Predictions of a model fitted to DFT for real and hypothetical materials:

Fm-3m Pd(111) on R-3m GeSb2Te4(0001), fit 2 was studied in ML-r2SCAN+rVV10 (remark: this method failed a lab check), where its work per unit area to separate the interface into two free surfaces equals 1.82 J/m^2. a-SiO2-CaO (molar ratio 74:26) was studied in ML-r2SCAN+rVV10 (remark: a learned potential made the glass), where its E equals 66 GPa. Rb2Ba3SrMg2Cl14 (Pm) was studied in ML-r2SCAN+rVV10, where its mh equals 4.7 m_e. Within an ML model of a dielectric-dependent hybrid+SOC, a β-AlGaO3/β-Al0.25In0.25Ga1.5O3 heterostructure, strained to β-Al0.75In0.5Ga0.75O3 (001) (remark: this method failed a lab check) is found to have a valence band discontinuity ΔEv (positive if higher in β-AlGaO3) of -0.08 eV. Within ML-r2SCAN+rVV10, orthorhombic ZrO2(110)/rhombohedral ScAlO3(10-14) (remark: this method failed a lab check) is found to have a work per unit area to separate the interface into two free surfaces of 2.48 J/m^2. Within ML-r2SCAN+rVV10, Rb2NaRhCl6 (P-3m1) (remark: without LO-TO splitting) is found to have a maximum zone-center phonon frequency (no LO-TO splitting) of 333 cm^-1. Within ML-r2SCAN+rVV10, P21/m Ta2Se3(10-1) on Pm-3m SrZrO3(110) (remark: this method failed a lab check) is found to have a work per unit area to separate the interface into two free surfaces of 0.75 J/m^2. the hexagonal LaCu2(10-11)/tetragonal CaGeN2(110) interface was studied in ML-r2SCAN+rVV10 with HSE06 band edges (remark: this method failed a lab check), where its n-type Schottky barrier equals 2.03 eV.